# Surrogate-model predictions for known or invented materials (not calculations)

ML-DFT-r2SCAN gives a crystalline Zr3TiN4/a-HfO2 gate stack (remark: a learned potential made the glass) an ideal work of separation with unrelaxed surfaces of 2.15 J m-2. ML-DFT-HSE06 gives La2KS4 (P4/mmm) a predicted E_gap of 0.00 eV. ML-r2SCAN+rVV10 gives the Bi(01-12)/monolayer h-BN junction a work of separation without relaxation of 0.27 J m-2. ML-r2SCAN+rVV10 gives trigonal Ba15Zn7Te8Se35 (P-3m1, no. 164) an electron band mass of 0.44 m0. ML-DFT-HSE06 gives monoclinic KLiCaSiS4 (P2_1, no. 4) a predicted E_gap of 4.21 eV. ML-r2SCAN+rVV10 predicts that the (111) surface plane of tetragonal LaNb2Ge (P4_2/n, no. 86) has a surface energy γ of 1.64 J m-2. ML-r2SCAN with HSE06 band edges gives a Ta antisite on the Ba site in triclinic BaTaO3F (P-1, no. 2) (remark: further charges may be stable) a (0/-1) charge transition level above the VBM of 4.98 eV. ML-DFT-r2SCAN gives a film of TaS2 on diamond(001) an interface energy of 3.88 J m-2.